These calculated values have been blurred a little, so none is exact

approximate HSE06 gives interstitial O in the first coordination shell of O at an interstitial site in monoclinic HfO2 (P21/c) an energy released by the reaction O_i(-2) + O_i(0) → O_i–O_i(-2) of 0.09 eV. approximate HSE06 gives the B_Ga-N_i complex in wurtzite GaN (P63mc) a binding energy (positive if they attract) (B_Ga(0) + N_i(0) → B_Ga–N_i(0)) of 1.28 eV. approximate HSE06 predicts that a Hf_Al substitution next to an extra, interstitial N atom in wurtzite AlN (P63mc) has a binding energy for E_F pinned at the conduction band's bottom of 2.12 eV. approximate HSE06 gives the nearest-neighbour configuration of F at an interstitial site and the P_C substitutional defect in 4H-SiC (P63mc) a neutral-state association energy of 4.33 eV. approximate HSE06 predicts that the Pt-on-Si substitution next to Li at an interstitial site in Si-I has a binding energy (positive if they attract) (Fermi level at mid-gap) of 0.16 eV.